Estimates, from a fitted model

# ML-estimated Debye temperature [K]; ML-estimated indentation hardness [GPa]; ML-estimated elastic modulus E [GPa]
SrGe2As2 (space group I4/mmm, tetragonal): 283 4.15 80
TbLiIn: 228 2.50 65
SrB4Os4: 395 18.0 290
Zn0.97Co0.03O: 422 4.77 120
Ag0.68Cd0.32: 204 1.15 69
Sr3Co29N4Al10: 412 8.7 190
B2Fe2La: 444 8.9 190
Al2O12Sn3Zn3: 505 11.2 200
CuC2Te3.56S0.44: 153 1.94 25
LaAgHg2 (space group P4/nmm): 153 1.71 54
Rh5TlSi: 289 4.29 200
Pr(Sb3Ni)4 (space group Im-3, cubic): 265 5.01 120
Ca3Al4Ir3: 284 7.4 110
TiH4C4O10: 354 2.53 35
Ta2.38Ti0.62AlC2: 491 5.2 340
Cr1.78Fe0.22GeC (space group P63/mmc, hexagonal): 506 4.32 230
Cs2Tc2V12O23F6: 396 7.8 110
TiNbPt: 303 6.7 200
Te0.1PdBi0.9: 167 2.93 70
Na6MgSb: 213 0.69 17
BaSmPb2S6: 217 1.79 62
Y2FeTe8: 188 2.11 54
SeF6: 152 0.95 11
LaMoGe3: 267 5.5 150
Ir0.93Te1.84Se0.16: 222 3.61 120
Sr2BiB4ClO9: 367 4.64 90
EuCu2As1.22Sb0.78: 214 2.97 70
Lu2InMg2: 233 2.69 77
Cs5Pb2O6: 159 1.56 32
La3S2NO: 274 4.78 90
In3Co5O12: 482 12.4 210
K9Ho3AgPb2Br23: 140 0.56 20